Machine-learning estimates, not calculations

TiO₂ (titanium oxide) (P4₂/mnm), F–vacancy pair moving on the O sublattice, rutile, q = +3 / ML-hybrid DFT (HSE06) / migration barrier: 1 eV
ZnS (zinc sulfide) (F-43m), Sn–vacancy pair moving on the Zn sublattice, zinc-blende, q = -2 / surrogate DFT (r2SCAN) / migration barrier: 1.56 eV
SiC (P6₃mc), interstitial vanadium diffusion, 4H, q = -1 / estimated DFT (r2SCAN) / migration barrier: 2.79 eV
YF₃ (yttrium fluoride) (Pnma), Nᵢ diffusion, orthorhombic, q = -1 / estimated DFT (r2SCAN) / migration barrier: 0.8 eV
TiN (Fm-3m), As migration by the vacancy mechanism, rock-salt, on Ti's site, paired with a vacancy of Ti / surrogate DFT (r2SCAN) / migration barrier: 3.43 eV
GeO₂ (P4₂/mnm), Mo–vacancy pair moving on the Ge sublattice, rutile, q = -2 / ML-estimated DFT (r2SCAN) / migration barrier: 3.36 eV
ZnSe (zinc selenide), Gaᵢ diffusion, q = +1 / surrogate DFT (r2SCAN) / migration barrier: 0.97 eV
Y₃Al₅O₁₂ (yttrium aluminum oxide) (Ia-3d), Wᵢ diffusion, garnet, q = +2 / surrogate DFT (r2SCAN) / migration barrier: 1.34 eV